Estimated by a model fitted to DFT

RuAl(110) deposited on BaO-terminated BaZrO₃(001)
functional: ML-r²SCAN+rVV10
remark: this method failed a lab check: a work of adhesion's change between two substrates
interfacial work of separation: 1 J/m2

cubic Sc₃InN(110)/rhombohedral Ti₂O₃(0001) interface
functional: ML-r²SCAN+rVV10
interfacial work of separation: 2.5 J/m2

tetragonal Pa(110)/hexagonal Ru₇B₃(0001) interface
functional: ML-r²SCAN+rVV10
interfacial work of separation: 6.1 J/m2

F-43m GaN(110) on P63/mmc SrAgP(10-10)
functional: ML-r²SCAN+rVV10
interfacial work of separation: 1.1 J/m2

cubic TaC(100)/TiO₂(100) (P4₂/mnm) interface
functional: ML-r²SCAN+rVV10
remark: this method failed a lab check: work of separation
interfacial work of separation: 0.9 J/m2

cubic YRh₂(111)/orthorhombic Hf₃AlN(010) interface
functional: ML-r²SCAN+rVV10
interfacial work of separation: 4.2 J/m2

tetragonal MoSi₂(001)/orthorhombic Ag₂BaSnSe₄(001) interface
functional: ML-r²SCAN+rVV10
remark: this method failed a lab check: work of separation
interfacial work of separation: 1.1 J/m2

orthorhombic LaYO₃(100)/cubic KH(100) interface
functional: ML-r²SCAN+rVV10
interfacial work of separation: 0.6 J/m2

cubic NaI(100)/cubic AgSbF₆(100) interface
functional: ML-r²SCAN+rVV10
interfacial work of separation: 0.6 J/m2

Pm-3m VRh3(100) on P63/mmc Re(10-10)
functional: ML-r²SCAN+rVV10
interfacial work of separation: 5.8 J/m2

tetragonal Ba₂Nb₅O₉(001)/orthorhombic LaRh(111) interface
functional: ML-r²SCAN+rVV10
interfacial work of separation: 2.1 J/m2

Fd-3m Gd2Sn2O7(110) on P42/nmc HfO2(100)
functional: ML-r²SCAN+rVV10
interfacial work of separation: 1.8 J/m2